{"formula": "a-(SiO2)0.51(MgO)0.49", "xc": "ML-DFT (r2SCAN)", "remark": "a learned potential made the glass", "form. energy [eV atom⁻¹]": -2.93}
{"formula": "a-(Al2O3)0.42(SiO2)0.551(Sc2O3)0.029", "xc": "ML-DFT (r2SCAN)", "remark": "a learned potential made the glass", "form. energy [eV atom⁻¹]": -3.05}
{"formula": "a-Ga9Sb26Se14S51 (at.%)", "xc": "ML-r²SCAN+D3", "remark": "a learned potential made the glass", "form. energy [eV atom⁻¹]": -0.26}
{"formula": "amorphous Si70La27Ti3 oxynitride with 40% N", "xc": "ML-DFT (r2SCAN)", "remark": "a learned potential made the glass", "form. energy [eV atom⁻¹]": -2.37}
{"formula": "a-Si0.7Mg0.25Ti0.05O1.11N0.43", "xc": "ML-DFT (r2SCAN)", "remark": "a learned potential made the glass", "form. energy [eV atom⁻¹]": -2.35}
{"formula": "a-As4Sb21Te68S7 (at.%)", "xc": "ML-r²SCAN+D3", "remark": "a learned potential made the glass", "form. energy [eV atom⁻¹]": 0.02}
{"formula": "a-(Ga2O3)0.84(La2O3)0.12(Ta2O5)0.04", "xc": "ML-DFT (r2SCAN)", "remark": "a learned potential made the glass", "form. energy [eV atom⁻¹]": -2.46}
{"formula": "amorphous Ge26Sb15As7Se25Te27", "xc": "ML-r²SCAN+D3", "remark": "a learned potential made the glass", "form. energy [eV atom⁻¹]": -0.03}
{"formula": "amorphous Sb28Ge20Te36Se16", "xc": "ML-r²SCAN+D3", "remark": "a learned potential made the glass", "form. energy [eV atom⁻¹]": -0.02}
{"formula": "a-Ga21Si41Sb6Se32 (at.%)", "xc": "ML-r²SCAN+D3", "remark": "a learned potential made the glass", "form. energy [eV atom⁻¹]": -0.25}
{"formula": "a-Si0.88Al0.12O1.69N0.17", "xc": "ML-DFT (r2SCAN)", "remark": "a learned potential made the glass", "form. energy [eV atom⁻¹]": -2.72}
{"formula": "a-Si7As15S78 (at.%)", "xc": "ML-r²SCAN+D3", "remark": "a learned potential made the glass", "form. energy [eV atom⁻¹]": -0.11}
{"formula": "amorphous Ag35Si34Sr31 oxide", "xc": "ML-DFT (r2SCAN)", "remark": "a learned potential made the glass", "form. energy [eV atom⁻¹]": -2.51}
{"formula": "amorphous Ta62As27Al11 oxynitride with 40% N", "xc": "ML-DFT (r2SCAN)", "remark": "a learned potential made the glass", "form. energy [eV atom⁻¹]": -1.93}
{"formula": "amorphous Mg44Al37Ti10Si9 oxide", "xc": "ML-DFT (r2SCAN)", "remark": "a learned potential made the glass", "form. energy [eV atom⁻¹]": -3.02}
{"formula": "a-Ga3Sb25Te54Se18 (at.%)", "xc": "ML-r²SCAN+D3", "remark": "a learned potential made the glass", "form. energy [eV atom⁻¹]": -0.05}
{"formula": "amorphous Ge32Sb10S58", "xc": "ML-r²SCAN+D3", "remark": "a learned potential made the glass", "form. energy [eV atom⁻¹]": -0.23}
{"formula": "a-(GeO2)0.75(Al2O3)0.219(Ta2O5)0.031", "xc": "ML-DFT (r2SCAN)", "remark": "a learned potential made the glass", "form. energy [eV atom⁻¹]": -2.47}
{"formula": "amorphous Al54Si41Ti5 oxide", "xc": "ML-DFT (r2SCAN)", "remark": "a learned potential made the glass", "form. energy [eV atom⁻¹]": -3.02}
{"formula": "a-Si4As36S60 (at.%)", "xc": "ML-r²SCAN+D3", "remark": "a learned potential made the glass", "form. energy [eV atom⁻¹]": -0.13}
{"formula": "a-Sc4As45Se51 (at.%)", "xc": "ML-r²SCAN+D3", "remark": "a learned potential made the glass", "form. energy [eV atom⁻¹]": -0.08}
{"formula": "a-Sr0.65Si0.22Ta0.13O1.06N0.23", "xc": "ML-DFT (r2SCAN)", "remark": "a learned potential made the glass", "form. energy [eV atom⁻¹]": -2.79}
{"formula": "a-Ge12As4Te64Se20 (at.%)", "xc": "ML-r²SCAN+D3", "remark": "a learned potential made the glass", "form. energy [eV atom⁻¹]": 0.04}
{"formula": "a-(Sc2O3)0.62(Ta2O5)0.38", "xc": "ML-DFT (r2SCAN)", "remark": "a learned potential made the glass", "form. energy [eV atom⁻¹]": -3.21}